# Estimates from a network trained on simulations for real and hypothetical materials (not first-principles results)

| Crystal | Symmetry | System | Method | Remark | Result |
|---|---|---|---|---|---|
| LaPdPtIn | P63mc | - | ML-r²SCAN | - | shear modulus G 32 GPa |
| TiAl3 on 3C-SiC(100) | - | - | ML-r²SCAN | - | interfacial energy 2.3 J/m^2 |
| Ba6Al2O9 | I4/m, #87 | - | ML-r2SCAN+rVV10 | - | predicted electronic band gap 3.5 eV |
| InxAl1−xP (x = 0.3125)/GaAs1−xPx (x = 0.8125) heterojunction (substrate: GaP(001)) | - | - | ML-HSE06 + SOC | this method failed a lab check | electron barrier from the first layer into the second layer 0.5 eV |
| amorphous Al0.45Y0.27Si0.16Sc0.12O1.58 | - | - | ML-r²SCAN | a learned potential made the glass | predicted band gap E_g including band-tail states 4.4 eV |
| CsAlS4Ge | I-4m2 | (211) surface | ML-r²SCAN | - | specific surface energy 0.3 J/m^2 |
| La13Mg10Zn3 | I4/mmm, #139 | - | ML-r²SCAN | - | ω_p 2.1 eV |
| cubic BP(110)/cubic GaAs(110) stack | - | - | ML-r2SCAN+rVV10 with HSE06 band edges | - | hole barrier from the film into the substrate 0.0 eV |
| Ca3AsBr3 | Pm-3m, #221 | - | ML-r2SCAN and r2SCAN+rVV10 | - | static k value 10 |
| ULuC2 (010) | Pnma, #62 | - | ML-r²SCAN | - | work function φ 3.0 eV |
| Cu(111) deposited on LiF(110) | - | - | ML-r2SCAN+rVV10 with HSE06 band edges | - | electron barrier height 6.2 eV |
| Tl4Al6SiS13 | I-4c2 | - | ML-HSE | - | predicted electronic band gap 3.4 eV |
| PtMoO4 (001) | P2/c, #13 | - | ML-r2SCAN+U | - | ionization potential (IP) 6.2 eV |
| cubic PtP2(100) covered by rock-salt ThP(100) | - | - | ML-r2SCAN+rVV10 | this method failed a lab check | ideal work of separation (W_sep) 2.1 J/m^2 |
| SiC(110) (F-43m) covered by orthorhombic NiGe(001) | - | - | ML-r2SCAN+rVV10 | this method failed a lab check | ideal work of separation (W_sep) 2.6 J/m^2 |
| TaReSi | P-62m, #189 | - | ML-r2SCAN+rVV10 | - | heat of formation -0.5 eV per atom |
| amorphous Fe0.63Si0.28P0.06Zr0.03 | - | - | ML-r²SCAN | a learned potential made the glass | ΔE_f -0.2 eV per atom |
| orthorhombic Sb2S3(100)/cubic BaSnO3(100) stack, coincidence cell 3 | - | - | ML-r2SCAN+rVV10 with HSE06 band edges | - | hole barrier from the film into the substrate 1.6 eV |
| TiV3O9 | Cm, #8 | - | ML-r2SCAN+U | - | electron effective mass 1.8 m0 |
| Al3TiCo4 | Im-3m, #229 | - | ML-r2SCAN, quasi-harmonic to first order | - | direction-averaged linear expansion coefficient α_L(300 K) computed with the r2SCAN functional 9 ppm/K |
| Tl(0001) deposited on Ti-terminated CaTiO3(010) | - | - | ML-r2SCAN+rVV10 with HSE06 band edges | - | electron barrier height 0.3 eV |
| Ba2Sr6La3Ni3O (001) | I-4m2, #119 | - | ML-r²SCAN | - | work function φ 2.4 eV |
| FeAlGe2 | P-3m1 | - | ML-r²SCAN | - | predicted electronic band gap 0.0 eV |
| Ba3Sr9Be4MoRu3O24 | Pc, #7 | - | ML-r2SCAN+U | - | hole effective mass m_h* 10 m0 |
| Fm-3m ZrC(100) on I4/mmm Bi2O2Te(112) | - | - | ML-r2SCAN+rVV10 with HSE06 band edges | this method failed a lab check | electron barrier height -0.2 eV |
| Na2PtGeO4 | Pc, #7 | - | ML-r2SCAN+U | - | predicted electronic band gap 2.0 eV |
| Ta2Mn3 | Fdd2, #43 | - | ML-r²SCAN | - | heat of formation 0.0 eV per atom |
| Zn(0001) deposited on PbF2(110) | - | - | ML-r2SCAN+rVV10 | this method failed a lab check | separation work 0.4 J/m^2 |
| Rh(100)/1L GaS junction | - | - | ML-r2SCAN+rVV10 | - | rigid work of separation 1.5 J/m^2 |
| GaTeCl | Pnnm, #58 | substitutional copper on the gallium site, in the growth that favours it most | ML-r2SCAN+rVV10 with HSE06 band edges | further charges may be stable | defect formation energy at mid-gap 1.0 eV |
| amorphous S0.36Se0.3Sb0.19Si0.15 | - | - | ML-r2SCAN+D3 | a learned potential made the glass | formation energy E_f -0.4 eV per atom |
| VH4Zn4InZr3F24 | P1, #1 | - | ML-r2SCAN+rVV10 | - | B_0 51 GPa |